These calculated values have been blurred a little, so none is exact.

For reference, the approximate r2SCAN E_seg,min for the Cu(Sc) alloy at 850 K is -0.84 eV.
[approximate HSE06] The E(+2/+1) - E_VBM for the C_O–C_O pair in m-O2Zr (remark: a level of C_O–C_O may be missing) is 3.5 eV.
For the Ni(Tl) alloy at 500 K, the E_seg,min at the approximate r2SCAN level of theory is -1.32 eV.
Evaluating the metastable E(+1/0) - E_VBM for the Va_P–Sn_In pair in cubic InP (#216) with approximate HSE06 gives about 0.86 eV.
For 1L-BiOCl/1L-PtTe2 (remark: unreliable, as it has next to no gap; this method failed a lab check: barrier for holes), the approximate r²SCAN+rVV10 with HSE06 band edges valence band discontinuity ΔE_v (positive if higher in PtTe2) is about 3.16 eV.
Approximate HSE06 complex binding energy (neutral pair from neutral constituents, positive = bound) for the Sn_Si–S_Si pair in diamond cubic Si: about 0.33 eV.
We report the approximate r2SCAN complex binding energy (F_O (q = +1) + Mg_Ti (q = 0) ⇌ (F_O–Mg_Ti) (q = +1), positive = bound) for the Mg_Ti–F_O pair in anatase O2Ti (#141) (remark: the host may rearrange around F_O–Mg_Ti(+1)) as 0.35 eV.
For Ag(001) on scheelite-type PbWO4(101), approximate r²SCAN+rVV10 with HSE06 band edges gives the Schottky barrier to the conduction band as 1.6 eV.
Property: complex binding energy (C_S (q = -1) + Nb_Mo (q = -1) ⇌ (C_S–Nb_Mo) (q = -2), positive = bound); system: the Nb_Mo–C_S pair in 2H-MoS2; approximate HSE06 value: -0.62 eV.
